Rough figures, taken from calculations and perturbed at random

| formula | space group | system | theory | remark | result |
|---|---|---|---|---|---|
| ZnO | - | Li_Zn-Cu_Zn pair | approximate HSE06 | a level of Li_Zn(0) may be missing; Li_Zn probably holds its hole too weakly here | binding energy of the complex (neutral pair from neutral constituents, energy cost of separating the pair) 0.24 eV |
| β-Ga2O3 | - | S_O-In_Ga pair | approximate HSE06 | In_Ga–S_O(+4) may not be converged | (4+/2+) transition level above the valence band 0.87 eV |
| monoclinic HfO2 | - | Cu interstitial migration, doubly positive, unpaired electrons: 1 | approximate r2SCAN | - | migration barrier in all three dimensions 3.64 eV |
| GaN | - | V_N-Si_Ga pair | approximate HSE06 | - | binding energy of the complex (Si_Ga^1+ + V_N^0 ⇌ (Si_Ga-V_N)^1+, energy cost of separating the pair) -0.82 eV |
| GaAs | - | V_Ga-O_As pair | approximate HSE06 | v_Ga can rearrange into a lower defect | binding energy of the complex (O_As^1+ + V_Ga^2- ⇌ (O_As-V_Ga)^1-, energy cost of separating the pair) 1.58 eV |
| tetragonal SnO | - | C–vacancy pair moving on the O sublattice, net charge 0 | approximate HSE06 | - | migration energy in the (0 0 1) plane 1.39 eV |
| Y2O3 | Ia-3 | Ga migration by the interstitial mechanism, bixbyite, charge +3 | approximate r2SCAN | - | migration barrier in all three dimensions 1.44 eV |
| diamond cubic Si | Fd-3m | Ag on Si's site | approximate HSE06 | - | (0/1-) acceptor level above the valence band 0.39 eV |
| MoS2 | P63/mmc | In migration by the interstitial mechanism, bulk 2H, charge +1 | approximate HSE06 | r2SCAN's barrier changed by -0.25 eV from the smaller supercell to the larger, so it may not be converged in the cell's size | migration energy in the (0 0 1) plane 1.46 eV |
| rhombohedral LaAlO3 | - | V_La-N_O pair | approximate HSE06 | the host may rearrange around N_O–v_La(0) | binding energy of the complex (neutral pair from neutral constituents, energy cost of separating the pair) 4.19 eV |
| m-ZrO2 | - | Ge_Zr-Ca_Zr pair | approximate HSE06 | - | binding energy of the complex (Ca_Zr^2- + Ge_Zr^0 ⇌ (Ca_Zr-Ge_Zr)^2-, energy cost of separating the pair) 0.47 eV |
| 4H-SiC | P63mc | vacancy of C next to interstitial H | approximate HSE06 | - | binding energy of the complex (V_C^1+ + H_i^1- ⇌ (V_C-H_i)^0, energy cost of separating the pair) 2.73 eV |
| fluorite-type CaF2 | - | Pt interstitial migration, net charge 0 | approximate HSE06 | - | migration barrier in all three dimensions 1.22 eV |
| c-BN | - | H_i-Be_B pair | approximate HSE06 | - | binding energy of the complex (Be_B^1- + H_i^1+ ⇌ (Be_B-H_i)^0, energy cost of separating the pair) 1.73 eV |
| AlN | - | Mg_Al-Li_Al pair | approximate HSE06 | - | (2-/3-) triple acceptor level above the valence band 3.13 eV |